Estimates from a network trained on simulations:

According to ML-r2SCAN+rVV10, tetragonal La₇CuBi₂As₂ (P4/nmm, tetragonal) has a phonon free energy Fph(1000 K) of -532 meV/atom. According to ML-r2SCAN meta-GGA, orthorhombic VIrGa (Cmcm, orthorhombic) has a Poisson's coefficient ν of 0.305. At the ML-r2SCAN meta-GGA level, hexagonal V₄AlC₂Sb (P6̄m2, hexagonal) shows a ρλ product along the best axis of 10.8 ×10⁻¹⁶ Ω m². According to ML-r2SCAN meta-GGA, tetragonal NbPd₂Mg₄ (P4₂/mnm, tetragonal) has a Debye temperature of 318 K. At the ML-r2SCAN meta-GGA level, MnMgZr2 (P4mm) shows an ε′(633 nm) of -3.4. At the ML-r2SCAN meta-GGA level, the (010) facet of monoclinic Pu₄AsP₃O₁₄ (P2₁/c, monoclinic) shows an occupied surface-state energy relative to the VBM of 0.207 eV. At the ML-r2SCAN meta-GGA level, SrIrAl (Pnma) shows an interband contribution to ε2 at 1.25 eV of 25.0. At the ML-r2SCAN meta-GGA level, rhombohedral Ga₆Fe₂Bi₂Ru₆Au₃ (R3, rhombohedral) shows a vF,rms of 2.87 ×10⁵ m/s. According to ML-r2SCAN+rVV10, tetragonal ordered ThMg₀.₅Zn₀.₅AsN (P4/nmm, tetragonal) has a modulus of elasticity of 129 GPa. At the ML-r2SCAN meta-GGA level, Rb2NiCrS4 (Fddd) shows a magnetic ordering temperature in the mean-field approximation of 368 K. According to ML-r2SCAN+rVV10 shifted to the HSE06 gap, monoclinic TaCl₅ (C2/m, monoclinic) has a long-wavelength Δn of 0.106. According to ML-r2SCAN+U, NaNb2O5 (C2/m) has a Poisson's coefficient ν of 0.325.